Surrogate-model predictions for materials that may not exist (not calculations)

Task: estimate the ML-r²SCAN result for SiC2.571 glass (ρ = 2.299 g/cm³) (remark: a learned potential made the glass).
Answer: static dielectric constant 13.6

Task: estimate the ML-PBEsol result for Sn2Cu2YCa2S (R-3m, #166).
Answer: phonon-limited resistivity at 300 K 31.9 μΩ cm